Estimates, from a fitted model

Columns: ML-estimated volume per atom [Å³]; ML-estimated enthalpy of formation [eV per atom]; ML-estimated Debye temperature θ_D [kelvins]; ML-estimated T_m [kelvin]; ML-estimated thermal conductivity [W/(cm K)]
Cl2CoH14N2Na4O6: 10.88 -1.10 360 610 0.0157
NaP2WO7: 12.80 -2.35 400 1200 0.0414
LuYBa2O6: 16.15 -3.32 360 2300 0.0302
Cd3Er2As4Se16: 26.3 -0.58 180 950 0.0076
Sr3Ga2As6H6O18: 13.04 -1.77 330 910 0.0130
In9Rb4: 35.3 -0.23 160 750 0.0110
BiGaSm4S9: 22.7 -1.75 260 1600 0.0074
LiEuSi2O6: 11.75 -3.19 480 1600 0.0480
NiLuH5S2O9: 10.30 -1.61 400 880 0.0220
Rb2KBP2O8: 14.93 -2.64 360 1200 0.0134
Ga2Si2Sr2O9: 12.63 -3.02 510 1800 0.0299
Ni4CdGa (space group I-4, #82): 12.73 -0.22 330 1200 0.275
WPt4: 14.97 -0.22 280 2000 0.206
SmCsGeTe4: 37.5 -0.97 130 1100 0.0055
Ca3InP3: 24.2 -1.10 350 1600 0.0233
Ba2GaSiN: 26.5 -0.66 240 1300 0.0147